# A fitted model's guesses for known or invented materials

Calculations on amorphous gallium-tellurium (14 at.% Ga and 86 at.% Te) with ML-r2SCAN+rVV10 (remark: a learned potential made the glass) yield an average CN of 3.

Calculations on Ga3OsY [Pm-3m] with ML-DFT (r2SCAN) yield an interband imaginary permittivity ε″ at 3 eV of 15.

Calculations on As at the Ge position in ThBe2Ge8O20 [I422] (in the growth that favours it most) with ML-r2SCAN with HSE06 band edges (remark: further charges may be stable) yield an E_form at the VBM (q = -1) of 5.2 eV.

With ML-r2SCAN+rVV10, we obtain for amorphous titanium-oxygen-hydrogen (45 at.% Ti, 43 at.% O and 12 at.% H, density 2.411 g/cm³) (remark: a learned potential made the glass; the potential biases the coordination) an average CN of 6.

Calculations on Ba6Ac2AsRhO12 [P-1] with ML-hybrid DFT (HSE06) yield an electronic polarizability volume of 47 Å³ per formula unit.

Calculations on Pd2Y4O [P2_1/m] with ML-DFT (r2SCAN) yield an interband imaginary permittivity ε″ at 5 eV of 6.2.

Calculations on Co5MnTe8 [F-43m] with ML-DFT (r2SCAN) yield an electron spin polarisation at εF of 86 %.

With ML-DFT (r2SCAN), we obtain for GaPO4 [P2/c] (at 300 K) a κ_lat (grain size 100 nm) of 2.4 W/(m K).

Calculations on K2NaSb3C6N6 [P-31m] with ML-DFT (r2SCAN) yield a Poisson's ratio of 0.28.

With ML-DFT (r2SCAN), we obtain for InPtHf [Pmma] an elastic modulus (E) of 156 GPa.

With ML-r2SCAN+rVV10, we obtain for Hg3GeS2F6 [P-3m1] a crystal binding energy relative to isolated atoms of 3.2 eV atom⁻¹.

With ML-DFT (r2SCAN), we obtain for Ba2RhGe [P21/m] an interband imaginary permittivity ε″ at 0.75 eV of 17.

Calculations on YRh2Sn [Cmcm] with ML-DFT (r2SCAN) yield a ħω_p (intraband, unscreened) of 3.6 eV.

With ML-r2SCAN shifted to the HSE06 gap, we obtain for NiHPO4 [R-3] a lowest photon energy with direct absorption coefficient α_dir ≥ 10 μm⁻¹ of 6.4 eV.

With ML-DFT (r2SCAN), we obtain for Ga8Ni5Ti5S24 [Amm2] a site magnetic moment (max.) of 1.1 μB.

With ML-r2SCAN+rVV10, we obtain for YAg2BTe4 [I-4] a vibrational contribution to the free energy at 600 K of -214 meV per atom.